# Neural-network predictions for real and hypothetical materials (not calculations)

[ML-HSE06+SOC] In0.8125Ga0.1875As0.4375P0.5625/AlAs heterostructure, (001) orientation, at the in-plane lattice constant of GaAs (remark: this method failed a lab check): Ev(In0.8125Ga0.1875As0.4375P0.5625) - Ev(AlAs) = 0.5 eV
[ML-r2SCAN+U] AlCrH6 [Fm-3m]: electron effective mass m* = 0.6 m_0
[ML-PBEsol] CrZr2N3 [Immm], (130) face: vacuum work function = 2.8 eV
[ML-r²SCAN] NbMoC [Cmcm], (151) face: vacuum work function = 3.8 eV
[ML-r2SCAN+rVV10 with HSE06 band edges] PbTe (100) (Fm-3m) on PbF2 (111) (Fm-3m): Ev(PbTe) - Ev(PbF2) = 3.1 eV
[ML-r²SCAN] CdAlBiTe [Pmn21]: G = 19 GPa
[ML-r²SCAN] BiSc2O5 [Cc], (010) face: ionization energy = 5.7 eV
[ML-r2SCAN+rVV10] Ca3OTe2 [C2/c]: heat of formation = -2.3 eV atom⁻¹
[ML-HSE06] V2O5 [P21/m], Mo on V's site (remark: further charges may be stable): trap level Et − Ev (+1/0) = 2.4 eV
[ML-r²SCAN] NiBiPdPt [P42/mmc]: electron-phonon resistivity at 300 K = 29 μΩ cm
[ML-LDA] Ca3MgCu2 [C2/m], (001) surface: vacuum work function = 3.0 eV
[ML-r2SCAN+rVV10] amorphous Si85P12Al3 oxide (remark: a learned potential made the glass): density ρ = 2.3 g/cm^3
[ML-r2SCAN+rVV10] VPdCuP2 [P21/m]: G = 58 GPa
[ML-r2SCAN+rVV10 with HSE06 band edges] LaOBr (001) covered by Cu (111): Schottky barrier Φn = 1.5 eV
[ML-r2SCAN+rVV10] Sc2SeS2 [Fddd] (remark: without LO-TO splitting): maximum zone-center phonon frequency (no LO-TO splitting) = 351 cm⁻¹
[ML-HSE06+SOC] Si0.53125Ge0.46875/Si0.25Ge0.75 on Si(001) (remark: this method failed a lab check): Ev(Si0.53125Ge0.46875) - Ev(Si0.25Ge0.75) = -0.3 eV
[ML-r²SCAN] Ti4Be5Si3 [Pmn21], neutral Be vacancy, Be-rich: ΔEf = 1.5 eV
[an ML model of a learned potential] amorphous Al0.51Si0.25Y0.24O1.63: density ρ = 3.4 g/cm^3
[ML-r2SCAN+rVV10] NaY2MnAg3Te2Se8 [Cm]: heat of formation = -0.9 eV atom⁻¹
[ML-RPBE] ZnP3 [R-3m], (0001) face: E_ads(C) from RPBE = 3.8 eV
[ML-HSE06] LiAlGe2As4 [P-42c]: estimated band gap = 0.5 eV
[ML-HSE06] SrCdFe2Pb2I12 [Cm]: estimated band gap = 2.6 eV
[ML-r2SCAN+rVV10] amorphous La0.59Ge0.26S0.15 (remark: a learned potential made the glass): formation energy E_f = -1.0 eV atom⁻¹
[ML-r²SCAN] AgP3O8 [C2/m]: effective mass (holes) = 11 m_0